Neural-network predictions for real and hypothetical materials.

1. a-(Ta2O5)0.577(Bi2O3)0.225(CaO)0.198: ML-r²SCAN+rVV10 (remark: a learned potential made the glass) modulus of elasticity in tension 76 GPa
2. NiSn2S5 (Cmcm, #63): ML-GW (G₀W₀@r²SCAN) predicted band gap 0.96 eV